Approximate values from a learned model for materials that may not exist (not simulated directly).

## Y₂CuGe in P2₁/m, #11
ML-r2SCAN results
estimated energy band gap: 0.00 eV

## Ge₃Te₄Pt₂F₆ in P3̄m1, #164
ML-r²SCAN+rVV10 results
estimated energy band gap: 0.16 eV

## SrCa₃Zn₁₅InPd₁₆ in C2, #5
ML-r2SCAN results
estimated energy band gap: 0.00 eV

## HgZnSiSe4 in I-4
ML-r2SCAN results
estimated energy band gap: 1.68 eV

## Zn4Al in P4/m
ML-r2SCAN results
estimated energy band gap: 0.00 eV

## NiBi₂ in C2/m, #12
ML-r2SCAN results
estimated energy band gap: 0.00 eV

## Cu₂TaInO₆ in R3, #146
ML-r2SCAN results
estimated energy band gap: 0.92 eV

## Lu₆Al₂C in Fm3̄m, #225
ML-r²SCAN+rVV10 results
estimated energy band gap: 0.00 eV